Properties predicted by machine learning for materials that may not exist (not simulated directly):

At the ML-r2SCAN+SOC level, CsAgHfSe3 (space group P21/m) shows a conduction band spin-splitting energy of 0 meV.

According to ML-r2SCAN+SOC, YScS3 (space group Pnma) has a conduction band spin-splitting energy of 0 meV.

At the ML-r2SCAN+SOC level, MoBrO2F (space group Cc) shows a conduction band spin-splitting energy of 24 meV.

At the ML-r2SCAN+SOC level, Ag4IBrH2 (space group I-4) shows a conduction band spin-splitting energy of 0 meV.

According to ML-r2SCAN+SOC, SrSc2SnO6 (space group R3) has a conduction band spin-splitting energy of 0 meV.

At the ML-r2SCAN+SOC level, C15H10Mg4O2 (space group P-1) shows a conduction band spin-splitting energy of 0 meV.

At the ML-r2SCAN+SOC level, Ca3Sn2As4 (space group P21/c) shows a conduction band spin-splitting energy of 0 meV.

At the ML-r2SCAN+SOC level, C18H12N2Sn2 (space group C2) shows a conduction band spin-splitting energy of 0 meV.